ML-r2SCAN+U gives CoCuNbO4 (C2/m, monoclinic) a K_0 of 138 GPa.